Learned estimates of DFT results for known or invented materials

| crystal | space group | case | functional | energy of formation [eV] |
|---|---|---|---|---|
| Li2MnSi3Ni2O11 | P-3m1 | neutral vacancy on the O sublattice (V_O), at the O-rich extreme | ML-r²SCAN+U | 3.6 |